ML-r²SCAN+U gives CoMn2TiO6 (R3) a hole effective mass of 2.6 mₑ.

ML-r²SCAN+rVV10 predicts that GdS2Br2 (P2_1/m) has a hole effective mass of 4 mₑ.

ML-DFT (r2SCAN) gives TaBiH2O4 (Imma) a hole effective mass of 1.1 mₑ.

ML-r²SCAN+rVV10 predicts that BaSrAg4Se4 (P-1) has a hole effective mass of 0.7 mₑ.

ML-r²SCAN+rVV10 gives RbZrCu3SiTe3S3 (Cmcm) a hole effective mass of 0.7 mₑ.

ML-DFT (r2SCAN) predicts that RaY2O4 (Pnma) has a hole effective mass of 3.2 mₑ.

ML-r²SCAN+U predicts that BaV2O5 (Pmmn) has a hole effective mass of 8 mₑ.

ML-DFT (r2SCAN) gives ZnSrTi2O6 (P4/mmm) a hole effective mass of 1.4 mₑ.

ML-r²SCAN+rVV10 predicts that ordered BaTe0.75S0.25 (P2/c) has a hole effective mass of 0.8 mₑ.

ML-DFT (r2SCAN) gives NaSrP3O9 (P-1) a hole effective mass of 11 mₑ.

ML-DFT (r2SCAN) predicts that Ga2GeSe4 (P-3m1) has a hole effective mass of 1.0 mₑ.

ML-r²SCAN+U+rVV10 predicts that VF5 (P4/m) has a hole effective mass of 11 mₑ.

ML-DFT (r2SCAN) gives layered double perovskite La2CuSnO6 a hole effective mass of 1.4 mₑ.

ML-DFT (r2SCAN) gives NaGdCu2F8 (I422) a hole effective mass of 26 mₑ.

ML-r²SCAN+U predicts that PaNbMoO6 (P-31c) has a hole effective mass of 2.3 mₑ.

ML-r²SCAN+rVV10, without spin-orbit coupling, averaged at 300 K, over all directions gives Rb3HI2 (Amm2) a mean hole effective mass mh* of 7 mₑ.